NiZrB2O6 (space group R-3, no. 148)
functional: ML-r²SCAN+U
phonon free energy Fph(298 K): 80 meV atom⁻¹

Pt5Pd5Hf2 (space group C2/m, no. 12)
functional: ML-r2SCAN
−Re(ε)/Im(ε) at a wavelength of 633 nm: 0.06

HgSb6Te3S3O5 (space group P-1)
functional: ML-r²SCAN+rVV10
energy separation to the next conduction band: 0.31 eV

Lu4GeAs3 (space group Pm-3m, no. 221)
functional: ML-r²SCAN+rVV10
total DOS at the Fermi energy: 0.266 per eV per atom

La19Ti6Ga4Fe6Si6Pd12 (space group Immm)
functional: ML-r2SCAN
R(633 nm): 53.0 %

SiTe2 (space group P-3m1, no. 164)
functional: ML-r²SCAN+rVV10
phonon free energy Fph(100 K): 20.4 meV atom⁻¹

Ga2SrP2 (space group R-3m, no. 166)
functional: ML-r²SCAN + spin-orbit coupling
r2SCAN band gap with spin-orbit coupling: 0.26 eV

Bi2TeSe2 (space group R-3m, no. 166), Sb on the Se site, at the chemical potential limit most favorable to the defect
functional: ML-r²SCAN+rVV10 with HSE06 band edges
remark: further charges may be stable
defect formation energy ΔHD,q (q = +2, EF = EV): 0.59 eV